Estimates from a network trained on simulations for possibly hypothetical materials (not calculations).

Calculations on Y$_{2}$RhAu intermetallic (space group P4/mmm, tetragonal) with ML-r²SCAN yield a reflectance at 550 nm of 40.0 %.